Calculated results with some random noise added

α-quartz SiO₂ [P3₂21], V_O–Mg_Si center / approximate HSE / binding energy (positive if they attract) (Fermi level at mid-gap): 3.19 eV
zinc-blende ZnS, vacancy-assisted diffusion of substitutional Si on Zn sites, neutral charge state / approximate r²SCAN / migration barrier (in all three dimensions): 1.82 eV
diamond-cubic C, Hᵢ migration, 1- charge state / approximate HSE / migration barrier (in all three dimensions): 2.66 eV
wurtzite AlN [P63mc], Ti on Al's site next to Zn on Al's site / approximate HSE / binding energy (positive if they attract) (Ti_Al(+1) + Zn_Al(-1) → Ti_Al–Zn_Al(0)): 0.61 eV
ZrSiO4 [I41/amd], Ar migration by the interstitial mechanism, zircon-type, charge 0 / approximate r²SCAN (remark: In r2SCAN a form with the displaced host atom further from the guest, or the host further rearranged, lies up to 0.2 eV below the lowest compact form) / migration barrier (along [0 0 1]): 0.21 eV
alpha-Al₂O₃ [R3̄c], Zr_Al–N_O center / approximate HSE / binding energy (positive if they attract) (N_O(-1) + Zr_Al(0) → N_O–Zr_Al(-1)): -0.13 eV
HfO2 [Pca21], Ti on Hf's site next to Zr on Hf's site / approximate HSE / binding energy (positive if they attract) (Ti_Hf(+1) + Zr_Hf(0) → Ti_Hf–Zr_Hf(+1)): -0.1 eV
InP, V_In–Se_P center / approximate HSE (remark: Se_P–v_In(+1) can rearrange into a lower defect; Se_P–v_In can rearrange into a lower defect; v_In(0) can rearrange into a lower defect; the host may rearrange around v_In(0); v_In can rearrange into a lower defect) / binding energy (positive if they attract) (Fermi level at the valence band's top): 0.54 eV